Estimated by a model fitted to DFT

surrogate DFT-HSE06 run on HfZrO4 (Pc), defect pair of a B dopant on a Hf site and an Y dopant on a Zr site (B_Hf–Y_Zr), alloy with ordered site occupancy finished: association energy for n-type limit, EF = Ec (> 0 is attractive) = -0.15 eV
estimated DFT-HSE06 run on Si2N2O (Cmc21), Zn on Si's site next to interstitial F finished: association energy for n-type limit, EF = Ec (> 0 is attractive) = -1.67 eV